Estimated by a model fitted to DFT

monoclinic HfO2 in P21/c, N atom occupying an O site beside Lu substituting for Hf; surrogate HSE06; binding energy evaluated at the conduction band's bottom -0.42 eV
bixbyite In2O3, lithium in place of one indium atom paired with manganese at an indium site; ML-HSE06; binding energy evaluated at the conduction band's bottom 0.15 eV
4H-SiC in P63mc, carbon-site scandium paired with vanadium at an interstitial site; ML-estimated HSE06; E_bind (neutral defects, positive = bound) 2.28 eV